Values estimated by a neural network for known or invented materials

ML-r2SCAN meta-GGA gives monoclinic RbUO3Cl [P21/m, #11] an isotropic average of the lattice thermal conductivity tensor at 300 K without isotopic disorder (phonon Boltzmann equation, r2SCAN meta-GGA) of 1.02 W/m·K.
ML-r²SCAN+rVV10 gives trigonal Ge3BiTe6PS [P-3, #147] (temperature: 300) an isotropic average of the lattice thermal conductivity tensor at 300 K without isotopic disorder (phonon Boltzmann equation, r2SCAN meta-GGA) of 0.76 W/m·K.
ML-r2SCAN meta-GGA gives rhombohedral KEuO2 [R-3m, #166] (T/K = 300) a monoisotopic lattice thermal conductivity of 7.3 W/m·K.
ML-r²SCAN+rVV10 predicts that NaIrSe2 [Fd-3m] has an isotropic average of the lattice thermal conductivity tensor at 300 K without isotopic disorder (phonon Boltzmann equation, r2SCAN meta-GGA) of 5.9 W/m·K.